Calculated results with some random noise added

| Crystal | Space group | Case | Method | Binding energy (positive if they attract) (Cl_O(+1) + F_O(+1) → Cl_O–F_O(+2)) [eV] |
|---|---|---|---|---|
| monoclinic ZrO2 | P21/c | F_O substitution beside Cl replacing an O atom | approximate HSE06 | 0.11 |